# Learned estimates of DFT results for possibly hypothetical materials

Compound & Symmetry & Case & Method & r2SCAN-BTE orientationally averaged lattice thermal conductivity at room temperature in the isotopically pure limit [W/m·K] \\
\hline
aluminum antimonide & P21/c & temperature: 300 & ML-r2SCAN meta-GGA & 18 \\